Estimates for ideal, clean interfaces

bcc Nb(100)/cubic CeO2(110) by surrogate r²SCAN+rVV10 (remark: this method failed a lab check: work of separation) -> ideal work of separation 2.76 J m⁻²
Ag(111)–wurtzite-type BeO(10−10) interface by surrogate r²SCAN+rVV10 (remark: this method failed a lab check: a work of adhesion's change between two substrates) -> ideal work of separation 0.56 J m⁻²
F-43m TiPtGe(100) on Fdd2 Sr3As4(110) by surrogate r²SCAN+rVV10 -> ideal work of separation 1.84 J m⁻²
hexagonal BN(0001)/rhombohedral CaCO3(0001) by surrogate r²SCAN+rVV10 -> ideal work of separation 0.29 J m⁻²
MAX-phase Ti2AlN(0001)/rock-salt ThP(100) by surrogate r²SCAN+rVV10 -> ideal work of separation 2.93 J m⁻²
cubic PbS(100)/monoclinic BiSe2(100) by surrogate r²SCAN+rVV10 -> ideal work of separation 0.59 J m⁻²
tetragonal MnAl(001)/hexagonal Co(0001) by surrogate r²SCAN+rVV10 -> ideal work of separation 4.41 J m⁻²
orthorhombic FeAl6(111)/trirutile Bi2MgO6(100) by surrogate r²SCAN+rVV10 (remark: this method failed a lab check: work of separation) -> ideal work of separation 5.66 J m⁻²